Estimates, from a fitted model

For each compound: ML-estimated relative permittivity; ML-estimated thermal conductivity [W/(m K)]; ML-estimated fusion temperature [kelvins]; ML-estimated high-frequency dielectric constant
Mg0.97Mn0.03O2H2: 7.7, 13.7, 1000, 2.5
SrMgGe2O6: 8.9, 3.83, 1653, 3.1
K1.9Ag0.1O: 9.0, 1.61, 959, 2.9
ZnCrC2: 18.6, 17.7, 1778, 11
BaLaGa5SnO12: 15.2, 2.02, 1835, 3.5
R-3 CsCaPO4: 8.5, 1.73, 1535, 2.7
CdCl14: 3.92, 1.12, 265, 3.5
TbTaTiMo3O15: 16.4, 1.78, 1473, 4.3
BaPr2PbO6: 24.2, 1.61, 2009, 4.5
Ba2Ho0.9Sm0.1NbCe0.018O6.04 (Fm-3m, No. 225): 41.5, 2.63, 2651, 4.5
Ca3ZnNb2O9: 34.8, 1.85, 1928, 4.4
CsHfH3Pb2O8: 14.9, 1.47, 1031, 3.7
In0.67Sc0.33N: 15.9, 13.7, 1831, 6.2
AgTa0.79Nb0.21O3: 318, 1.89, 1624, 5.7
Ir0.6298Rh0.0402Se2: 15.6, 3.23, 1349, 15
K0.25AsH0.25O2: 8.3, 1.36, 614, 3.2
Ba4Si6Pb6Cl2O21: 17.2, 1.11, 1508, 3.6
Ce2Ge2PtO9: 13.6, 2.95, 1764, 4.1
Fe0.78Co0.22Sb2O4: 12.2, 2.21, 1074, 4.6
CeErO3: 20.7, 2.85, 2526, 3.9
VY0.55Bi0.45O4: 23.2, 2.38, 1569, 4.8
Sr9Ce2Ti11.94Mn0.06O36: 233, 2.87, 2044, 5.2
Mg0.2Ba0.8Ta2O6: 45.4, 2.13, 2036, 4.4
PrTaO4 (C2/c, No. 15): 20.0, 2.73, 2145, 4.5